| compound | symmetry | system | functional | remark | result |
|---|---|---|---|---|---|
| amorphous B$_{26}$Co$_{74}$ | - | - | ML-r2SCAN meta-GGA | a learned potential made the glass; the modulus is about 15% above a fully relaxed glass's | Young's modulus 192 GPa |
| Fr$_2$RbAsF$_6$ | Fm$\bar{3}$m, #225 | - | ML-HSE06 hybrid DFT | - | predicted E$_g$ 5.8 eV |
| C19F15Ru2As | P-1 | - | ML-r²SCAN+rVV10 | - | electron effective mass 6 mₑ |
| AgHg$_2$AlTe$_4$ | I$\bar{4}$2m, #121 | neutral Ag vacancy defect (v$_{Ag}$), Ag-rich | ML-r2SCAN meta-GGA | - | energy of formation 0.6 eV |
| Ti2H3KN8O2 | P-1 | - | ML-r²SCAN and r²SCAN+rVV10 | - | low-frequency dielectric constant 10 |
| YNi$_2$(110) (Fd$\bar{3}$m)/GaSe(0001) (P6$_3$/mmc) interface | - | - | ML-r²SCAN+rVV10 with HSE06 band edges | this method failed a lab check | n-type Schottky barrier 0.8 eV |
| MnScWO$_6$ | P4$_2$nm, #102 | - | ML-r²SCAN+U | - | average linear thermal expansivity at T = 300 K 5 10⁻⁶/K |
| ScF$_3$ | P6$_3$22, #182 | - | ML-r²SCAN+rVV10 | - | incompressibility 74 GPa |
| MgZnS$_2$ | Pmc2$_1$, #26 | - | ML-r2SCAN meta-GGA | - | electron effective mass 0.24 mₑ |
| Ni$_6$Zn$_3$Al$_2$Ge$_3$ (110) surface | Ia$\bar{3}$, #206 | - | ML-RPBE | - | H adsorption energy (RPBE) -0.3 eV |
| C10H8Hg2N6Sn4 | C2/c | - | ML-r²SCAN+rVV10 | - | electron effective mass 1.1 mₑ |
| amorphous Si$_{0.58}$Sc$_{0.42}$O$_x$N$_y$ (N/(N+O) = 0.14) | - | - | ML-r2SCAN meta-GGA | a learned potential made the glass | predicted band gap including tail states 3.5 eV |
| LaPt$_2$(110) (Fd$\bar{3}$m)/AlF$_3$(01$\bar{1}$2) (R$\bar{3}$c) interface | - | - | ML-r²SCAN+rVV10 with HSE06 band edges | this method failed a lab check | n-type Schottky barrier 2.9 eV |
| NaAlS$_2$ | I$\bar{4}$2d, #122 | - | ML-HSE06+SOC | - | m$_h$ 1.5 mₑ |
| Cr$_2$AlC(0001) (P6$_3$/mmc)/Na$_2$O(111) (Fm$\bar{3}$m) interface | - | - | ML-r²SCAN+rVV10 | this method failed a lab check | W$_{sep}$ 0.5 J/m^2 |
| Cd$_7$ZnS$_8$ | F$\bar{4}$3m, #216 | - | ML-r2SCAN meta-GGA | - | ε$_∞$ (r2SCAN) 5.5 |